# Estimates from a network trained on simulations for known or invented materials (not first-principles results)

At the ML-DFT-r2SCAN level, orthorhombic CaZnSiS4 (Pnma, No. 62) shows a static dielectric constant of 8.

According to ML-DFT-r2SCAN, Ta3Sn on a SiO2 substrate (remark: a learned potential made the glass; this method failed a lab check) has an effective work function of 4.4 eV.

At the ML-DFT-r2SCAN level, monoclinic La5Au2 (C2/c, No. 15) shows a predicted band gap of 0.0 eV.

At the ML-DFT-r2SCAN level, triclinic La3CoSi6Se6S7 (P1, No. 1) (remark: without LO-TO splitting) shows a highest zone-center phonon of 577 cm⁻¹.

According to ML-DFT-r2SCAN, monoclinic Fe2Co4PtZr (C2/m, No. 12) has a shear modulus of 72 GPa.

At the ML-r2SCAN with hybrid band edges level, Nb0.8Sr0.2O1.6N0.4 on GaN (remark: a learned potential made the glass; this method failed a lab check) shows an electron barrier of 0.7 eV.

At the ML-DFT-r2SCAN level, the (01-15) surface of rhombohedral Zr3TiC2 (R3m, No. 160) shows a work function of 3.5 eV.

At the ML-DFT-r2SCAN level, hexagonal NbRhAl (P6_3/mmc, No. 194) shows a bulk modulus of 198 GPa.